amorphous Ta₀.₃₃Si₀.₂₈Na₀.₂₇Zr₀.₁₂O₁.₇₆ | ML-r2SCAN+rVV10 (remark: a learned potential made the glass) | formation energy -2.97 eV per atom
amorphous Fe87Ta13 | ML-r2SCAN (remark: a learned potential made the glass) | formation energy 0.13 eV per atom
amorphous Cu₀.₅₇Se₀.₄₃ | ML-r2SCAN (remark: a learned potential made the glass) | formation energy -0.03 eV per atom
amorphous Si20Te63Se17 | ML-r2SCAN+rVV10 (remark: a learned potential made the glass) | formation energy -0.05 eV per atom
amorphous B69Mg22Si9 oxynitride with 33% N | ML-r2SCAN+rVV10 (remark: a learned potential made the glass) | formation energy -2.06 eV per atom
amorphous Fe₀.₄₁Co₀.₃₈B₀.₂₁ | ML-r2SCAN (remark: a learned potential made the glass) | formation energy 0.01 eV per atom
amorphous Zr49P29Ga22 | ML-r2SCAN+rVV10 (remark: a learned potential made the glass) | formation energy -0.87 eV per atom
amorphous SiZrOxNy (Si:Zr = 86:14, O:N = 69:31) | ML-r2SCAN+rVV10 (remark: a learned potential made the glass) | formation energy -2.37 eV per atom
amorphous Ge87K13 oxide | ML-r2SCAN+rVV10 (remark: a learned potential made the glass) | formation energy -1.76 eV per atom
amorphous Si38B32Pb30 oxide | ML-r2SCAN+rVV10 (remark: a learned potential made the glass) | formation energy -2.43 eV per atom
amorphous Mo55Si30Ti15 oxide | ML-r2SCAN+rVV10 (remark: a learned potential made the glass) | formation energy -2.58 eV per atom
amorphous In87Cr13 oxide | ML-r2SCAN+rVV10 (remark: a learned potential made the glass) | formation energy -1.90 eV per atom
amorphous Sb36Sn28Zn25Al11 oxide | ML-r2SCAN+rVV10 (remark: a learned potential made the glass) | formation energy -1.79 eV per atom
amorphous Zr74Ni26 oxide | ML-r2SCAN+rVV10 (remark: a learned potential made the glass) | formation energy -3.33 eV per atom
amorphous Ge₀.₃₃Si₀.₃₈Se₀.₂₉ | ML-r2SCAN+rVV10 (remark: a learned potential made the glass) | formation energy -0.02 eV per atom
amorphous In51Sn21Co15Ta13 oxide | ML-r2SCAN+rVV10 (remark: a learned potential made the glass) | formation energy -2.00 eV per atom
amorphous Zr61Al39 oxynitride with 12% N | ML-r2SCAN+rVV10 (remark: a learned potential made the glass) | formation energy -3.24 eV per atom
amorphous SiMgOxNy (Si:Mg = 67:33, O:N = 31:69) | ML-r2SCAN+rVV10 (remark: a learned potential made the glass) | formation energy -1.67 eV per atom
amorphous In₀.₀₈As₀.₅₄Se₀.₃₈ | ML-r2SCAN+rVV10 (remark: a learned potential made the glass) | formation energy -0.07 eV per atom
amorphous Ca₀.₄₅Ba₀.₃₆Zr₀.₁₉ | ML-r2SCAN (remark: a learned potential made the glass) | formation energy 0.08 eV per atom
amorphous Se74Al26 oxynitride with 6% N | ML-r2SCAN+rVV10 (remark: a learned potential made the glass) | formation energy -1.54 eV per atom
amorphous C₀.₇₄Si₀.₂N₀.₀₆ (3.019 g/cc) | ML-r2SCAN+rVV10 (remark: a learned potential made the glass) | formation energy 0.44 eV per atom
amorphous Fe77Co12B11 | ML-r2SCAN (remark: a learned potential made the glass) | formation energy 0.07 eV per atom
amorphous HfYSiOxNy (Hf:Y:Si = 82:14:4, O:N = 80:20) | ML-r2SCAN+rVV10 (remark: a learned potential made the glass) | formation energy -3.29 eV per atom
amorphous Nb₀.₈₅Zn₀.₁S₀.₀₅ | ML-r2SCAN+rVV10 (remark: a learned potential made the glass) | formation energy 0.01 eV per atom
amorphous AlTaOxNy (Al:Ta = 96:4, O:N = 35:65) | ML-r2SCAN+rVV10 (remark: a learned potential made the glass) | formation energy -1.96 eV per atom
amorphous Al₀.₈₆Ba₀.₁₄O₁.₄₃ | ML-r2SCAN+rVV10 (remark: a learned potential made the glass) | formation energy -3.26 eV per atom
amorphous Ir53Sb47 oxynitride with 36% N | ML-r2SCAN+rVV10 (remark: a learned potential made the glass) | formation energy -0.98 eV per atom
amorphous Sb39Zn27Ga22In12 oxide | ML-r2SCAN+rVV10 (remark: a learned potential made the glass) | formation energy -1.71 eV per atom
amorphous TiBSiOxNy (Ti:B:Si = 55:29:16, O:N = 54:46) | ML-r2SCAN+rVV10 (remark: a learned potential made the glass) | formation energy -2.15 eV per atom
amorphous In₀.₃Sn₀.₂₅Si₀.₂₃B₀.₂₂O₁.₇₄ | ML-r2SCAN+rVV10 (remark: a learned potential made the glass) | formation energy -2.19 eV per atom
amorphous Al₀.₉₂La₀.₀₈O₁.₅ | ML-r2SCAN+rVV10 (remark: a learned potential made the glass) | formation energy -3.28 eV per atom